P63/mmc GaS(0001) on Fm-3m Rh(100) was studied in ML-r2SCAN+rVV10, where its d_min (film–substrate) equals 2.33 Å.
Within ML-r2SCAN+rVV10, BaMoO3 (100) covered by V3Sn (100) is found to have a d_min (film–substrate) of 1.88 Å.
Within ML-r2SCAN+rVV10, CsS (011) covered by Ru (0001) is found to have a d_min (film–substrate) of 2.40 Å.
Within ML-r2SCAN+rVV10, Hf5Te4 (110) covered by ScRh3 (100) is found to have a d_min (film–substrate) of 2.46 Å.
Within ML-r2SCAN+rVV10, GaGeTe (0001) covered by MgAs4 (101) is found to have a d_min (film–substrate) of 2.91 Å.
Within ML-r2SCAN+rVV10, F-43m ZnSe(110) on Fd-3m Co3O4(100) is found to have a d_min (film–substrate) of 1.90 Å.
Within ML-r2SCAN+rVV10, R-3m PdCoO2(0001) on P42/mnm TiO2(101) is found to have a d_min (film–substrate) of 1.97 Å.
ZnTe (110) covered by In (101) was studied in ML-r2SCAN+rVV10, where its d_min (film–substrate) equals 2.74 Å.
Within ML-r2SCAN+rVV10, cubic CdSe (100) covered by NaCl (100) is found to have a d_min (film–substrate) of 2.82 Å.
hexagonal MoS2 (0001) covered by P (010) was studied in ML-r2SCAN+rVV10, where its d_min (film–substrate) equals 3.38 Å.
AgLaOS (001) covered by Co2FeAl (100) was studied in ML-r2SCAN+rVV10, where its d_min (film–substrate) equals 2.34 Å.
CuGaO2 (01-12) covered by cubic GaN (100) was studied in ML-r2SCAN+rVV10, where its d_min (film–substrate) equals 1.85 Å.